Machine-learning estimates, not calculations

Calculations on S on O's site next to Y on Hf's site in monoclinic HfO2 (P21/c) with ML-estimated HSE06 (remark: shallow levels aren't counted) yield an E(-/2-) - E_VBM of 5.67 eV.
With estimated HSE06, we obtain for the V_Zr-Fe_Zr associate in monoclinic ZrO2 (remark: shallow levels aren't counted) an E(-/2-) - E_VBM of 2.09 eV.